Surrogate-model predictions

* Ti(0001) on Al2O3(01−12) (corundum structure): estimated r²SCAN+rVV10 (remark: this method failed a lab check: a work of adhesion's change between two substrates) W_sep 2.55 J/m2
* NbIr(100)/Ta3S2(010): estimated r²SCAN+rVV10 W_sep 2.46 J/m2
* MgO(100)/BaHCl(001): estimated r²SCAN+rVV10 W_sep 0.34 J/m2
* Co2MnSi(110)/Rh(110): estimated r²SCAN+rVV10 W_sep 4.71 J/m2
* TiIr3(110)/CuRhO2(10-14): estimated r²SCAN+rVV10 (remark: this method failed a lab check: work of separation) W_sep 3.34 J/m2
* Pt(100)/Sm2O2Te(101): estimated r²SCAN+rVV10 (remark: this method failed a lab check: work of separation) W_sep 1.84 J/m2
* Mo3Si(111)/RhSi(111): estimated r²SCAN+rVV10 W_sep 5.09 J/m2
* TiN(001) on SiO2(100) (rutile structure): estimated r²SCAN+rVV10 (remark: this method failed a lab check: a work of adhesion's change between two substrates) W_sep 0.58 J/m2
* Y3TaO7(110)/BaAgP(0001): estimated r²SCAN+rVV10 W_sep 0.59 J/m2
* Sc3InN(110)/Y5Ge3(10-10): estimated r²SCAN+rVV10 W_sep 2.09 J/m2
* cubic TaN(100)/CuFeO2(01-12): estimated r²SCAN+rVV10 (remark: this method failed a lab check: work of separation) W_sep 2.03 J/m2
* Mg(0001)/LuMg(111): estimated r²SCAN+rVV10 W_sep 1.81 J/m2
* TaB2(10-11)/V2AlC(0001): estimated r²SCAN+rVV10 W_sep 4.69 J/m2
* Hf(0001)/fluorite-type CeO2(110): estimated r²SCAN+rVV10 (remark: this method failed a lab check: a work of adhesion's change between two substrates) W_sep 3.29 J/m2
* SrMg(100)/Fe4N(100): estimated r²SCAN+rVV10 W_sep 2.51 J/m2
* La2O2S(01-11)/BaMg2Bi2(10-11): estimated r²SCAN+rVV10 W_sep 0.68 J/m2